All results below come from a machine-learned surrogate that estimates what the named method would give; none is a calculation or measurement. Some random noise has been added.

For the complex formed when the Pt interstitial joins a cluster of three S substituted next to a vacancy in diamond-cubic Ge (Fd-3m) (remark: all defects neutral), we find the ML-estimated HSE06 interstitial trapping energy to be about 1.93 eV.
For the trapping energy (energy released when the neutral cluster binds one more neutral interstitial) for a single Zr interstitial bound to a vacancy whose nearest neighbours include two S in diamond cubic elemental silicon, the ML-estimated HSE06 value is 2.88 eV.
The ML-estimated HSE06 functional places the vacancy-dopant cluster binding energy (amount by which the neutral cluster lies below all its isolated neutral parts) for a vacancy whose nearest neighbours include three Bi and one Ge in Si at 5.9 eV.
Method: ML-estimated HSE06; property: binding energy (positive if bound) for neutral pair from neutral constituents; structure: interstitial N next to interstitial Pt in zinc-blende SiGe (F-43m, an ordered alloy); value: 2.0 eV.
Evaluating the cluster binding energy (isolated neutral vacancy and dopants minus the neutral cluster) for a vacancy whose nearest neighbours include two N and one Bi in diamond-cubic Ge (Fd-3m) with ML-estimated HSE06 gives about 5.4 eV.
For the Eb for neutral defects (positive means attraction) of the complex formed by As substituting for Ge and Cu in an interstitial position in zinc-blende SiGe (chemically ordered alloy), ML-estimated HSE06 yields about 0.50 eV.
For a system consisting of the vacancy-dopant cluster Se4V in elemental silicon-I (remark: all defects neutral), the ML-estimated HSE06 overall binding energy is 10.62 eV.
We consider a vacancy with two B and one Al on neighbouring lattice sites in diamond-cubic Ge (Fd-3m), for which the ML-estimated HSE06 total binding energy (energy released on assembling the neutral cluster from isolated neutral defects) is about 0.5 eV.
Our ML-estimated HSE06 estimate of the binding energy for neutral defects (energy released on pairing) for Bi on Ge's site next to interstitial Co in zinc-blende SiGe (F-43m, an ordered alloy) is about 0.3 eV.
The ML-estimated HSE06 binding energy (positive if they attract) (between neutral defects) for a N–Cu defect pair (N_Si–Cu_Si) in diamond cubic Si is 1.93 eV.
The predicted binding energy of the complex for neutral pair from neutral constituents (positive = bound) for Ga at the Si position paired with Re at the Ge position in zinc blende SiGe (ordered alloy structure), using ML-estimated HSE06, is 0.2 eV.
With the ML-estimated HSE06 functional, the interstitial trapping energy for Ge containing an interstitial Cr atom attached to the dopant-decorated vacancy In3V (remark: all defects neutral) works out to about 2.21 eV.
Note on a defect pair of a Ru dopant on a Si site and a W dopant on a Si site in zinc-blende Si$_{0.5}$Ge$_{0.5}$ (chemically ordered alloy): binding energy for neutral pair from neutral constituents (positive = bound) with ML-estimated HSE06 is 0.8 eV.
